Approximate values from a learned model (not simulated directly):

With ML-r2SCAN+rVV10 with HSE06 band edges, we obtain for LaMg$_2$(100) (Fd$\bar{3}$m) on CaS(100) (Fm$\bar{3}$m) (remark: this method failed a lab check) a Φ$_{Bn}$ of 0.4 eV. With ML-r2SCAN+rVV10 with HSE06 band edges, we obtain for MnAs(10$\bar{1}$0) (P6$_3$/mmc) on CoCr$_2$O$_4$(111) (Fd$\bar{3}$m) (remark: this method failed a lab check) a Φ$_{Bn}$ of 1.9 eV. Calculations on ScGe$_2$(010) (Cmcm) on GaP(100) (F$\bar{4}$3m), lattice match 2 with ML-r2SCAN+rVV10 with HSE06 band edges (remark: this method failed a lab check) yield a Φ$_{Bn}$ of 1.4 eV. Calculations on Ta$_2$C(01$\bar{1}$1) (P$\bar{3}$m1) on TiO$_2$(101) (I4$_1$/amd) with ML-r2SCAN+rVV10 with HSE06 band edges (remark: this method failed a lab check) yield a Φ$_{Bn}$ of 0.1 eV. Calculations on PaN(110) (Fm$\bar{3}$m) on GeTe(110) (Fm$\bar{3}$m) with ML-r2SCAN+rVV10 with HSE06 band edges (remark: this method failed a lab check) yield a Φ$_{Bn}$ of 0.2 eV. Calculations on AuSn$_4$(010) (Ccce) on ZrO$_2$(001) (P4$_2$/nmc) with ML-r2SCAN+rVV10 with HSE06 band edges (remark: this method failed a lab check) yield a Φ$_{Bn}$ of 1.1 eV. Calculations on P63/mmc V2GaC(0001) on P3221 SiO2(10-10) with ML-r2SCAN+rVV10 with HSE06 band edges (remark: this method failed a lab check) yield a Φ$_{Bn}$ of 2.8 eV. With ML-r2SCAN+rVV10 with HSE06 band edges, we obtain for ScS(100) (Fm$\bar{3}$m) on LaOS(111) (Cmce) (remark: this method failed a lab check) a Φ$_{Bn}$ of 0.9 eV. With ML-r2SCAN+rVV10 with HSE06 band edges, we obtain for PtGe(001) (Pnma) on CdS(10$\bar{1}$0) (P6$_3$mc) (remark: this method failed a lab check) a Φ$_{Bn}$ of 0.5 eV. Calculations on Ti$_3$Al(0001) (P6$_3$/mmc) on HfO$_2$(101) (P4$_2$/nmc) with ML-r2SCAN+rVV10 with HSE06 band edges (remark: this method failed a lab check) yield a Φ$_{Bn}$ of 1.5 eV. With ML-r2SCAN+rVV10 with HSE06 band edges, we obtain for Cr$_3$C$_2$(001) (Pnma) on InGaZnO$_4$(11$\bar{2}$0) (R3m) (remark: this method failed a lab check) a Φ$_{Bn}$ of -0.1 eV. Calculations on W(111) (Im$\bar{3}$m) on Ba$_3$V$_2$O$_8$(0001) (R$\bar{3}$m) with ML-r2SCAN+rVV10 with HSE06 band edges (remark: this method failed a lab check) yield a Φ$_{Bn}$ of 0.5 eV.